amorphous Sb95Ta5 oxide / ML-r²SCAN (remark: a learned potential made the glass) / per-atom formation energy -1.81 eV atom⁻¹